According to ML-r²SCAN+U, Ba2ZnSn2F14 (space group C2/c) has an estimated direct band gap of 5.46 eV.

At the ML-HSE06 level, Cs3Y4Cu6O4Br13 (space group Pmma) shows an estimated direct band gap of 3.36 eV.

At the ML-r²SCAN+U level, ZnF6 (space group P-1) shows an estimated direct band gap of 2.17 eV.

At the ML-HSE06+D3 level, ZrTe2Cl2 (space group C2/m) shows an estimated direct band gap of 0.96 eV.

At the ML-HSE06 level, RbTlF2 (space group Pmc2_1) shows an estimated direct band gap of 4.13 eV.

At the ML-HSE06 level, Na2V3Cl2F6 (space group P-42c) shows an estimated direct band gap of 3.68 eV.

According to ML-r²SCAN+rVV10, Mg9Hf5Sn4N18 (space group C2/m) has an estimated direct band gap of 2.17 eV.

According to ML-GW (G0W0@r²SCAN), SnGe2S9 (space group Cc) has an estimated direct band gap of 3.14 eV.